Output of a DFT surrogate (not calculations)

ML-DFT-PBEsol run on ZnGaAsPd₁₀Au [P4/mmm] finished: resistivity ρ at 300 K = 20.4 μΩ cm
ML-r²SCAN with HSE06 band edges run on V3Pd on InGaP2(001) (remark: this method failed a lab check) finished: n-type SBH = 0.82 eV
ML-DFT-r2SCAN run on Ge₂Sb₂Se₇ [Pmmn] finished: r2SCAN-calculated ε_inf = 8.4
ML-DFT-r2SCAN run on vanadium diboride [P6/mmm] finished: mean linear CTE at 300 K = 6.0 ppm/K